Crystal & Theory & Remark & Work of separation [J/m^2] \\
\hline
V(110) in contact with GeO2(110) (rutile structure) & ML-r2SCAN+rVV10 & this method failed a lab check & 3.27 \\